Estimates, from a fitted model

# ML-estimated band gap [eV]; ML-estimated thermal conductivity k [W/mK]; ML-estimated atomic volume [Å³]
Rb₂SrSiO₄: 5.46, 1.18, 17.27
AgBr0.97H0.03: 2.64, 0.66, 24.3
Nd₀.₂₃VLu₀.₇₇O₄: 3.62, 6.3, 13.36
K₂Eu₂Nb₂O₉: 3.79, 3.30, 14.58
AgSn₀.₈₈Bi₀.₁₂Se₂: 0.66, 0.403, 24.1
RbFe(WO4)2: 2.52, 2.39, 17.19
K₀.₂Rb₁.₈Sn₂Hg₃S₈: 2.46, 0.51, 28.0
P1.6S0.4PdO6: 2.42, 5.9, 13.59
Ca₂Sb₂O₆.₄₄S₀.₅₆: 3.55, 1.51, 16.09
InAs₀.₈₁Sb₀.₁₉: 0.22, 7.7, 29.1
Cs2ZnGe3Sb2Te11: 0.86, 0.402, 35.7
Sr₄GaAgS₆: 2.94, 0.90, 23.9
GdFeS₃: 0.82, 1.63, 19.33
Pr2Te0.98S0.02O6: 3.82, 2.61, 14.22
Mg2Ge0.8Sn0.2Se4: 1.97, 1.24, 24.2
CsPb0.13Sn0.87I3 (Pnma): 1.27, 0.282, 45.5
Mg₃Sb₁.₃₉Bi₀.₆₁: 0.33, 1.28, 26.6
Eu2Bi0.24As1.76Se5: 1.16, 0.75, 26.8
ZnPbO₃: 2.13, 4.03, 12.30
K3Ta5O14: 3.88, 2.70, 14.20
Li2Ga2SnS6: 3.13, 2.45, 21.8
EuRb₁₂O₆Cl₃: 2.40, 1.00, 29.3
CdV₂N₄: 1.27, 8.8, 12.27
CaFe₀.₁Ga₁.₉O₄: 4.16, 3.96, 13.51
Cs₂P₂O₀.₆S₅.₄: 3.01, 0.67, 29.5
Li₀.₈₅Cs₀.₁₅Br: 7.04, 0.82, 25.2
AsRhSe₄: 1.08, 3.20, 22.2
SrCaTa₂O₇: 4.04, 1.52, 13.43
Mg₃Sb₁.₆₆Bi₀.₃₄: 0.45, 1.33, 26.4
CsNdTa₂O₇: 3.86, 1.33, 15.26
Co₁₂SiO₂₀: 1.38, 8.6, 9.26
Ca2SO (Pna21): 4.57, 7.7, 18.55